Neural-network predictions for materials that may not exist

ML-r2SCAN with HSE06 band edges predicts that the Zr5Ge3–CdTe(001) interface (remark: this method failed a lab check) has an electron injection barrier of 0.39 eV.
ML-r2SCAN with HSE06 band edges predicts that the Ti3AlC2–F-terminated diamond(111) interface (remark: this method failed a lab check) has an electron injection barrier of 1.13 eV.